Fm-3m TiN(100) on Cmme Pb2OClF(010) | ML-r²SCAN+rVV10 with HSE06 band edges (remark: this method failed a lab check) | Ec − EF at the interface: -0.18 eV